Rough figures, taken from calculations and perturbed at random.

[approximate HSE06] The (0/+1) donor level below the conduction band for a gallium–gallium defect pair (GaAl–GaAl) in sapphire (alumina) is 8.6 eV.
In approximate HSE06, the metastable (+7/+8) transition level below the conduction band associated with a carbon–vacancy defect pair (CO–VO) in monoclinic zirconia (P21/c, monoclinic) (remark: C_O–v_O(+8) is lower with its parts further apart; the host may rearrange around C_O–v_O(+8); C_O–v_O(+8) may not be converged) is 2.4 eV.
For reference, the approximate HSE06 (-1/0) acceptor level above the valence band for an aluminum–lithium defect pair (AlGa–LiGa) in beta-gallium oxide (C2/m, monoclinic) is 1.9 eV.
For the max. ETS over solute jumps of vacancy-mediated tungsten diffusion on the titanium sublattice in anatase titanium dioxide (q = -2), approximate r2SCAN yields about 2.0 eV.
The approximate r2SCAN value of the segregation energy from bulk In0.25Ga0.75As for Bi in place of As at the interface of In0.25Ga0.75As on GaAs(001) (0.78×10¹⁴ per cm²) is -0.10 eV.
This section concerns ZrCr2 in contact with 3C-SiC(110) (remark: this method failed its lab check), whose Schottky barrier to the valence band in approximate r2SCAN with HSE06 band edges is about 1.63 eV.
Approximate r2SCAN (Ansatz, on VASP's structure) puts the impurity segregation energy from the bulk for Si0.5Ge0.5 contacted by amorphous Ti0.62(Si,Ge)0.38 (sample 4) with Se in place of Ge at site 3 of plane 3 (neighboring atoms: 3 Ge, 1 Si) at about -0.92 eV.
The grain boundary segregation energy per defect that approximate r2SCAN assigns to a Σ17(530) grain boundary in Mo, second form, with its roomy atom taken out and its tight atom taken out is about -2.94 eV.
The approximate HSE06 prediction for the (+1/+2) double donor level above the valence band of a hafnium–nitrogen defect pair (HfAl–NO) in corundum (alumina) is about 1.0 eV.
In the case of an arsenic–zirconium defect pair (AsSi–ZrSi) in alpha-quartz silica (P3221, trigonal) (remark: the host may rearrange around As_Si–Zr_Si(-1)), the metastable (-1/0) acceptor level above the valence band from approximate r2SCAN is about 3.15 eV.
For a chlorine–germanium defect pair (ClO–GeGa) in β-gallium oxide, the approximate HSE06 binding energy Eb (neutral defects, > 0 is attractive) is about 0.10 eV.
Approximate HSE06 predicts the binding energy Eb (neutral defects, > 0 is attractive) for a nitrogen–scandium defect pair (NO–ScZr) in monoclinic zirconia (P21/c, monoclinic) (remark: N_O–Sc_Zr(0) is lower with its parts further apart) to be 1.87 eV.
We consider GaAs0.875P0.125/Al0.8125Ga0.1875As0.8125P0.1875 on GaAs0.625P0.375(001), for which the approximate HSE06+SOC valence-band edge of the first layer above that of the second layer is about 0.6 eV.
Property: metastable (0/+1) donor level below the conduction band; system: a calcium–nitrogen defect pair (CaGa–NO) in beta-gallium oxide (remark: Ca_Ga–N_O(+1) has rearranged away from the named sites; the host may rearrange around Ca_Ga–N_O(+1)); approximate HSE06 value: 1.6 eV.
